Machine-learning estimates, not calculations

Within estimated r2SCAN+rVV10, Cmcm TaB(001) on P63/mmc Tc(10-11) is found to have a work of interfacial separation of 5.57 J m⁻².

Pt(111) with a V₃Sb(111) overlayer was studied in estimated r2SCAN+rVV10, where its work of interfacial separation equals 5.11 J m⁻².

P-3m1 PdTe2(0001) on P42/mnm MgF2(101) was studied in estimated r2SCAN+rVV10 (remark: this method failed a lab check: work of separation), where its work of interfacial separation equals 0.23 J m⁻².

the Pb-terminated PbTiO₃(100)/AgMg(110) interface was studied in estimated r2SCAN+rVV10 (remark: this method failed a lab check: a work of adhesion's change between two substrates), where its work of separation (WoS) equals 0.88 J m⁻².